| formula | symmetry | system | functional | surface energy [J/m2] |
|---|---|---|---|---|
| BaLi2SnSe4 (barium lithium tin selenide) | I222 | (010) surface plane | ML-DFT-r2SCAN | 0.29 |
| (100) GaAsO4 surface | Pmc21 | - | ML-DFT-r2SCAN | 0.69 |
| CaGd2MgO5 | Pna21 | (110) surface | ML-DFT-r2SCAN | 1.26 |
| PdCu2Be6 | R-3m | (11-20) surface | ML-DFT-r2SCAN | 2.18 |
| (01-12) TaTi5Sn3C4N5 surface | R-3m | - | ML-DFT-r2SCAN | 1.14 |
| (110) Zn2CoSi4W7 surface | F-43m | - | ML-DFT-r2SCAN | 2.35 |
| ZrTa5C6 | C2/m | (11-1) surface | ML-DFT (LDA) | 2.62 |
| (11-1) Sr6(O2)7 surface | P21/c | - | ML-DFT-r2SCAN | 0.44 |
| Mg2InGaSb2 (magnesium indium gallium antimonide) | I4/mmm | (102) surface plane | ML-r2SCAN+rVV10 | 0.53 |
| TiHfC (titanium hafnium carbide) | P63/mmc | (11-28) surface plane | ML-DFT-r2SCAN | 2.21 |
| (011) intermetallic PdIrAl surface | Cmcm | - | ML-DFT-r2SCAN | 2.07 |
| NaTa3N5 | Cmcm | (023) surface | ML-DFT-r2SCAN | 1.21 |